Estimates, from a fitted model

Columns: ML-estimated resistivity [μΩ cm]; ML-estimated ΔH_f [eV atom⁻¹]; ML-estimated Debye temperature θ_D [K]; ML-estimated melting point [K]
HfAl0.72Si1.28 = 39 -0.62 417 1928
Cs(OsSe3)2 = 280 -0.48 151 1188
Mo5N2 = 62 -0.25 449 1999
CuTe4Pt = 120 -0.19 203 1080
HfZnB = 34 -0.69 419 1976
Ga3Co5B2W = 50 -0.29 419 1401
GeInSm = 72 -0.69 247 1378
Ti2AsSe2 = 200 -1.2 269 1599
Re0.51Os0.49 = 14 -0.15 443 3237
MgHfIn2Ge2 (I-42d, #122) = 54 -0.31 268 1097
CaPd = 6.1 -0.66 234 1325
EuLa5 = 110 -0.02 136 1084
MnAs0.1Sb0.9 = 140 -0.24 249 1166
Ti5In4B = 38 -0.36 348 1558
P3Cr2 = 160 -0.47 630 1465
Ta7P3.2Bi0.8 = 150 -0.60 289 2238
Nd0.97Yb0.03 = 80 -0.04 160 1228
In2GaMo3As3P6 = 180 -0.36 373 1288
CrO (Pm-3m, #221) = 48 -1.9 518 2253